Neural-network predictions for known or invented materials.

Formula	Method	Remark	Density [g/cm³]
amorphous Fe58Ni17Nb25	ML-DFT (r2SCAN)	a learned potential made the glass	8.23
amorphous Al0.76Si0.24O1.219N0.268	ML-r2SCAN+rVV10	a learned potential made the glass	3.02
amorphous 68HfO2-17TiO2-15SiO2 (mol%)	ML-r2SCAN+rVV10	a learned potential made the glass	7.49
amorphous 34.2Al2O3-56.4TeO2-9.4TiO2 (mol%)	ML-r2SCAN+rVV10	a learned potential made the glass	4.40
amorphous Mg53In34Ti13 oxide	ML-r2SCAN+rVV10	a learned potential made the glass	4.74
amorphous Mg52B48 oxynitride with 28% N	ML-r2SCAN+rVV10	a learned potential made the glass	2.59
amorphous 95.8WO3-4.2Nb2O5 (mol%)	ML-r2SCAN+rVV10	a learned potential made the glass	5.23
amorphous Al14B11S32Te43	ML-r2SCAN+rVV10	a learned potential made the glass	4.05